Properties predicted by machine learning for real and hypothetical materials (not first-principles results)

With ML-HSE06+SOC, we obtain for the Ge–Si0.5Ge0.5 heterointerface, (001) orientation, at the in-plane lattice constant of GaAs (remark: this method failed a lab check) a VBO (Ge − Si0.5Ge0.5) of 0.35 eV.

With ML-HSE06+SOC, we obtain for the Ge–AlSb heterointerface, (001) orientation, at the in-plane lattice constant of GaAs0.375Sb0.625 (remark: this method failed a lab check) a VBO (Ge − AlSb) of 0.37 eV.

Calculations on Zn0.25Cd0.75Se/MgS on InP(001) with ML-HSE06+SOC (remark: this method failed a lab check) yield a VBO (Zn0.25Cd0.75Se − MgS) of 1.42 eV.

With ML-HSE06+SOC, we obtain for AlSb/Al0.8125Ga0.1875As0.875Sb0.125 on InP(001) (remark: this method failed a lab check) a VBO (AlSb − Al0.8125Ga0.1875As0.875Sb0.125) of 0.62 eV.

Calculations on the Al0.375Ga0.625As0.4375P0.5625–Al0.4375Ga0.5625As0.75Sb0.25 heterointerface, (110) orientation, at the in-plane lattice constant of In0.6875Al0.3125P with ML-HSE06+SOC (remark: this method failed a lab check) yield a VBO (Al0.375Ga0.625As0.4375P0.5625 − Al0.4375Ga0.5625As0.75Sb0.25) of -0.39 eV.

With ML-HSE06+SOC, we obtain for the Ge–Zn0.8125Mg0.1875Se heterointerface, (110) orientation, at the in-plane lattice constant of GaAs (remark: this method failed a lab check) a VBO (Ge − Zn0.8125Mg0.1875Se) of 1.71 eV.

With ML-HSE06+SOC, we obtain for the Hg0.25Cd0.5625Mg0.1875S–In0.25Al0.75P heterointerface, (110) orientation, at the in-plane lattice constant of ZnSe0.75Te0.25 (remark: this method failed a lab check) a VBO (Hg0.25Cd0.5625Mg0.1875S − In0.25Al0.75P) of -0.69 eV.

Calculations on the In0.125Ga0.875As0.125Sb0.875–Cd0.3125Mg0.6875S0.0625Se0.9375 heterointerface, (110) orientation, at the in-plane lattice constant of GaSb with ML-HSE06+SOC (remark: this method failed a lab check) yield a VBO (In0.125Ga0.875As0.125Sb0.875 − Cd0.3125Mg0.6875S0.0625Se0.9375) of 2.05 eV.

With ML-HSE06+SOC, we obtain for the InAs0.5625P0.4375–Al0.125Ga0.875As0.1875Sb0.8125 heterointerface, (001) orientation, at the in-plane lattice constant of GaAs0.75Sb0.25 (remark: this method failed a lab check) a VBO (InAs0.5625P0.4375 − Al0.125Ga0.875As0.1875Sb0.8125) of -0.76 eV.

Calculations on the Al0.5Ga0.5P–Al0.3125Ga0.6875P heterointerface, (001) orientation, at the in-plane lattice constant of GaAs with ML-HSE06+SOC (remark: this method failed a lab check) yield a VBO (Al0.5Ga0.5P − Al0.3125Ga0.6875P) of -0.12 eV.

Calculations on In0.875Ga0.125As/GaAs0.25Sb0.75 on InAs(001) with ML-HSE06+SOC (remark: this method failed a lab check) yield a VBO (In0.875Ga0.125As − GaAs0.25Sb0.75) of -0.49 eV.

With ML-HSE06+SOC, we obtain for the In0.625Ga0.375As0.875Sb0.125–Al0.625Ga0.375As0.3125Sb0.6875 heterointerface, (001) orientation, at the in-plane lattice constant of InP (remark: this method failed a lab check) a VBO (In0.625Ga0.375As0.875Sb0.125 − Al0.625Ga0.375As0.3125Sb0.6875) of -0.12 eV.

With ML-HSE06+SOC, we obtain for the In0.6875Ga0.3125As0.6875P0.3125–Al0.8125Ga0.1875As0.125Sb0.875 heterointerface, (001) orientation, at the in-plane lattice constant of In0.4375Al0.5625Sb (remark: this method failed a lab check) a VBO (In0.6875Ga0.3125As0.6875P0.3125 − Al0.8125Ga0.1875As0.125Sb0.875) of -0.04 eV.

With ML-HSE06+SOC, we obtain for the Si0.5Ge0.5–Si0.8125Ge0.1875 heterointerface, (110) orientation, at the in-plane lattice constant of Si (remark: this method failed a lab check) a VBO (Si0.5Ge0.5 − Si0.8125Ge0.1875) of 0.34 eV.

Calculations on the GaAs0.25P0.75–Al0.8125Ga0.1875As heterointerface, (001) orientation, at the in-plane lattice constant of GaAs with ML-HSE06+SOC (remark: this method failed a lab check) yield a VBO (GaAs0.25P0.75 − Al0.8125Ga0.1875As) of 0.27 eV.

Calculations on In0.25Al0.4375Ga0.3125Sb/AlAs0.625P0.375 on GaSb(001) with ML-HSE06+SOC (remark: this method failed a lab check) yield a VBO (In0.25Al0.4375Ga0.3125Sb − AlAs0.625P0.375) of 0.78 eV.